Machine-learning estimates, not calculations

According to ML-predicted r²SCAN+rVV10, KBr(001) with a Ga(010) overlayer (remark: this method failed a lab check: a work of adhesion's change between two substrates) has a work of interfacial separation per unit area of 0.33 J/m².
According to ML-predicted r²SCAN+rVV10, rock-salt NbN(100) deposited on CaCu5-type ThIr<sub>5</sub>(10-10) has an interface separation energy of 3.41 J/m².
At the ML-predicted r²SCAN+rVV10 level, Fm-3m TaN(100) on P21/m MoTe2(001) shows an interface separation energy of 1.29 J/m².
At the ML-predicted r²SCAN+rVV10 level, Fm-3m DyH2(111) on I4/mcm CuAl2(110) shows an interface separation energy of 1.85 J/m².
According to ML-predicted r²SCAN+rVV10, rosiaite-type PbSb<sub>2</sub>O<sub>6</sub>(11-20) deposited on cubic ZnS(110) has an interface separation energy of 1.13 J/m².
At the ML-predicted r²SCAN+rVV10 level, Cmcm NiB(010) on Fdd2 Ba3P4(100) (remark: this method failed a lab check: work of separation) shows an interface separation energy of 1.68 J/m².
According to ML-predicted r²SCAN+rVV10, bct In(101) deposited on orthorhombic Mo<sub>2</sub>C(010) has an interface separation energy of 2.64 J/m².
According to ML-predicted r²SCAN+rVV10, I4/mmm Pt2Si(101) on I4/mmm Tb2O2Te(102) (remark: this method failed a lab check: work of separation) has an interface separation energy of 1.38 J/m².